# Properties predicted by machine learning (not first-principles results)

When PbGeTeO6 (P312) is calculated with ML-HSE06, the electronic permittivity is 4.0.